Properties predicted by machine learning for known or invented materials.

## ordered Ga0.5Al0.5P(112) in P-4m2
ML-r²SCAN+rVV10 results
ionization potential: 5.80 eV

## Fe2ZrO5(001) in Cmcm
ML-r2SCAN results
ionization potential: 5.44 eV

## Li2ZnSiTe4(120) in I-4
ML-r²SCAN+rVV10 results
ionization potential: 5.43 eV

## CuSiAsO(110) in Pmn21
ML-r2SCAN results
ionization potential: 4.95 eV

## BaAg2GeS4(001) in I-42m
ML-r2SCAN results
ionization potential: 5.36 eV

## lithium indium disulfide (LiInS2) in R-3m, (01-15) face
ML-r2SCAN results
ionization potential: 5.95 eV

## Ca8Zn7BeO16(001) in Cm
ML-r2SCAN results
ionization potential: 5.00 eV

## CaMgTi2O6(131) in C2/c
ML-r2SCAN results
ionization potential: 6.92 eV

## N5H4(100) in Cm
ML-r²SCAN+rVV10 results
ionization potential: 5.78 eV

## RbDyCdTe3(010) in Cmcm
ML-r²SCAN+rVV10 results
remark: 4f levels left out
ionization potential: 3.21 eV

## NaSrI2Cl in Pnma, (121) surface
ML-r2SCAN results
ionization potential: 6.36 eV

## Cs3NaCu2Te2S(011) in Cmcm
ML-r2SCAN results
ionization potential: 3.35 eV

## ZrSnSe3 in Pnma, (210) surface
ML-r²SCAN+rVV10 results
ionization potential: 5.39 eV

## Ca3ScAs3 in Pnma, (100) surface
ML-r2SCAN results
ionization potential: 3.70 eV

## TlAgBeCdSe4(100) in Pc
ML-r2SCAN results
ionization potential: 5.73 eV

## hafnium(IV) oxide (HfO2) in P-3m1, (11-22) face
ML-r2SCAN results
ionization potential: 7.38 eV

## Mg15Te4Se11(100) in P21
ML-r2SCAN results
ionization potential: 6.20 eV

## ScAl3As4(010) in Pmn21
ML-r²SCAN+rVV10 results
ionization potential: 5.58 eV

## RbGd2CuSeS3 in P1, (001) surface
ML-r²SCAN+rVV10 results
ionization potential: 3.03 eV

## Ge3AuI5 in P-3m1, (10-10) surface
ML-r²SCAN+rVV10 results
ionization potential: 5.60 eV

## Bi4O3(LaO3)2(101) in P21/c
ML-r2SCAN results
ionization potential: 4.77 eV

## ZnAl3As3Se(010) in Pmn21
ML-r2SCAN results
ionization potential: 5.44 eV

## HgInAlTe4 in I-4, (100) surface
ML-r²SCAN+rVV10 results
ionization potential: 5.53 eV

## Ca4OCl6 in P63mc, (10-10) surface
ML-r²SCAN+U results
ionization potential: 7.16 eV

## Y6SO12(01-12) in R-3
ML-r²SCAN+rVV10 results
ionization potential: 5.14 eV

## BaB38N38(-111) in P-1
ML-r²SCAN+rVV10 results
ionization potential: 4.22 eV

## C5HF4N(210) in Pnma
ML-r²SCAN+rVV10 results
ionization potential: 6.95 eV

## SnP4O11(001) in Cmce
ML-r²SCAN+rVV10 results
ionization potential: 7.11 eV

## C17H10ClN3O2(011) in P-1
ML-r²SCAN+rVV10 results
ionization potential: 5.69 eV

## Sr3(SH)4S(11-2) in C2
ML-r2SCAN results
ionization potential: 5.21 eV

## Y2TeSe2(010) in Pnma
ML-r²SCAN+rVV10 results
ionization potential: 5.36 eV

## KRuTcCl6(110) in F-43m
ML-r²SCAN+U results
ionization potential: 5.60 eV